# Neural-network predictions for real and hypothetical materials (not simulated directly)

| Formula | Space group | Theory | Energy gain of the FM state over the most stable alternative spin configuration [meV per magnetic atom] |
|---|---|---|---|
| MnY₂BAs | P2, #3 | ML-r²SCAN+rVV10 | -92 |